Neural-network predictions for known or invented materials (not first-principles results)

We ran ML-r²SCAN on a (01$\bar{1}$5)-oriented surface of rhombohedral Sc$_2$OsIr$_3$ (R$\bar{3}$m, rhombohedral) and found that its work function is 4.33 eV.